Machine-learning estimates for materials that may not exist (not calculations):

Calculations on TaPt2 on InP(001) with ML-DFT-r2SCAN yield an interface energy of 0.88 J/m².

With ML-DFT-r2SCAN, we obtain for Rh on H-terminated diamond(110) an interface energy of 1.52 J/m².

With ML-DFT-r2SCAN, we obtain for ZrGe on diamond(111) an interface energy of 2.92 J/m².

Calculations on the AlP (001)–Lu interface with ML-DFT-r2SCAN yield an interface energy of -1.60 J/m².